Estimated by a model fitted to DFT

Compound, Method, Remark, Interfacial work of separation [J/m²]
P6/mmm YCo5(10-10) on R-3m Y2C(10-14), estimated r2SCAN+rVV10, -, 3.4
lithium (100)/monoclinic molybdenum dioxide (010), estimated r2SCAN+rVV10, -, 2.1
Bi(0001) on Y2SiO5(001) (X2 oxyorthosilicate structure), estimated r2SCAN+rVV10, this method failed a lab check: a work of adhesion's change between two substrates, 0.4
rhodium (111)/strontium dialuminate (100), estimated r2SCAN+rVV10, this method failed a lab check: work of separation, 1
I4/mcm Fe2B(101) on R-3m PtCoO2(0001), estimated r2SCAN+rVV10, -, 5.5
copper diselenide (001)/tantalum arsenide (001), estimated r2SCAN+rVV10, -, 3
lutetium nitride (100)/cubic gallium nitride (100), estimated r2SCAN+rVV10, -, 2.4
zinc (0001)/KLaO2 (10-14), estimated r2SCAN+rVV10, this method failed a lab check: work of separation, 0.7
P4/mmm MnIr(101) on P63/mmc Ti2AlC(0001), estimated r2SCAN+rVV10, -, 4.9
dihafnium silicide (101)/HoRh (111), estimated r2SCAN+rVV10, -, 3.9
hafnium nitride (100)/yttrium monosilicide (010), estimated r2SCAN+rVV10, -, 1.3
P42/mnm ZnF2(110) on Cmc21 BaZnF4(110), estimated r2SCAN+rVV10, -, 0.7
Ta2Se (001)/Ir3Ge7 (100), estimated r2SCAN+rVV10, -, 0.7
NiAl(110) on CaMoO4(112) (scheelite structure), estimated r2SCAN+rVV10, this method failed a lab check: a work of adhesion's change between two substrates, 0.6
tantalum disilicide (0001)/gallium fluoride (0001), estimated r2SCAN+rVV10, this method failed a lab check: work of separation, 2
niobium (110)/calcium oxide (110), estimated r2SCAN+rVV10, this method failed a lab check: a work of adhesion's change between two substrates, 1.8
iron platinum (100)/RbYS2 (10-14), estimated r2SCAN+rVV10, this method failed a lab check: work of separation, 1.2
Pm-3m VTc(100) on Fm-3m Ag(100), estimated r2SCAN+rVV10, -, 3.6
pentatungsten trisilicide (101)/Mo5Ge3 (110), estimated r2SCAN+rVV10, -, 4.5
CaZn2As2 (10-11)/OsAs2 (010), estimated r2SCAN+rVV10, -, 0.7
VTc (110)/zinc orthostannate (001) [spinel (100)], estimated r2SCAN+rVV10, this method failed a lab check: work of separation, 2.2
Fm-3m YP(100) on Fm-3m ScSb(100), estimated r2SCAN+rVV10, -, 1.6
SrGa4 (112)/ditantalum nitride (0001), estimated r2SCAN+rVV10, -, 3.1
AgMg (110)/lanthanum indate (001), estimated r2SCAN+rVV10, this method failed a lab check: a work of adhesion's change between two substrates, 1.8
manganese telluride (10-10)/tantalum oxynitride (11-1), estimated r2SCAN+rVV10, -, 0.5
monoclinic bismuth vanadate (010)/boron suboxide (01-12), estimated r2SCAN+rVV10, -, 3.2
Ta2AlC (0001)/hafnium triselenide (001), estimated r2SCAN+rVV10, this method failed a lab check: work of separation, 2.9
Fd-3m TiW(100) [bcc (100)] on I-4 Ni3P(110), estimated r2SCAN+rVV10, -, 3.9
niobium arsenide (001)/magnesium bismuthate (100), estimated r2SCAN+rVV10, this method failed a lab check: work of separation, 5.4
La(001) on LiGaO2(100) (β-NaFeO2 structure), estimated r2SCAN+rVV10, this method failed a lab check: a work of adhesion's change between two substrates, 2.5
P63/mmc Ti2AlC(0001) on Pnma YCrO3(100), estimated r2SCAN+rVV10, this method failed a lab check: work of separation, 3.8
Pt3Sn(111) on ReB2(11−20) (rhenium diboride structure), estimated r2SCAN+rVV10, "this method has passed no lab check, and failed one on pairs that react", 3.9